Surrogate-model predictions

compound; space group; system; theory; remark; result
4H-SiC; -; pair made of a Ga-for-Si substitution and a Pd-for-C substitution; surrogate HSE06; -; association energy (isolated defects minus complex) for (Ga_Si–Pd_C)′′ from Ga_Si′ + Pd_C′ -0.28 eV
monoclinic HfO2; -; pair made of interstitial F and interstitial N; ML-estimated HSE06; -; association energy (isolated defects minus complex) for (F_i–N_i)× from F_i′ + N_i• 1.02 eV
wurtzite GaN; P6_3mc; pair made of a C-for-Ga substitution and interstitial Cr; ML-estimated HSE06; shallow levels aren't counted; E(4+/3+) - E_VBM 0.13 eV